- KCaF3: ML-estimated point of fusion ~ 1300 K

// Na2MgGeS4: ML-estimated fusion temperature is 1163 K

Fe3Hf (ML-estimated T_m: 2090 kelvins)